Read every value below as a machine-learned estimate of what the stated method would give, not as a calculation or measurement. Some random noise has been added.

We consider Sc at a site normally held by B and a vacant N site on neighbouring sites in BN (F-43m), for which the ML-predicted HSE06 neutral binding energy (referenced to the two isolated neutral defects, positive if pairing is favoured) is 3.6 eV.
The ML-predicted HSE06 prediction for the pair binding strength (energy by which the neutral pair lies below its separate neutral constituents) of the nearest-neighbour configuration of La at a site normally held by Si and an interstitial W atom in 3C-SiC is 2.6 eV.
This section concerns a single Bi atom replacing Si at the plane of contact between TiIr and Si(110) (remark: an idealized interface), whose solute segregation energy (energy with the dopant at its preferred interface site less that with it in the semiconductor) in ML-predicted r2SCAN is -1.0 eV.
The ML-predicted HSE06 data give the neutral complex binding energy for substitutional Pt on the Si site and a single S interstitial on neighbouring sites in Si (Fd-3m) as 1.09 eV.
ML-predicted r2SCAN segregation energy (final minus initial energy as the dopant leaves the semiconductor interior for the best interface site) for one S atom in place of a host Ge atom at the Ge(110) face beneath a layer of Tl (remark: an idealized interface): -2.50 eV.
With ML-predicted HSE06, the defect-pair binding energy (all species neutral, positive for attraction) for the Zn-on-Ge substitution and an extra Ti atom between lattice sites on neighbouring sites in Ge (Fd-3m) is about 1.98 eV.
Within the ML-predicted r2SCAN+rVV10 approximation, the film-substrate work of separation (including relaxation, with the impurity remaining on the surface where it is more stable) for an overlayer of TiN(001) on TiO2(100) (rutile structure) with H at 0.20 monolayer coverage at the buried interface (remark: this method failed a lab check: a work of adhesion's change between two substrates) takes the value about 1.06 J/m².
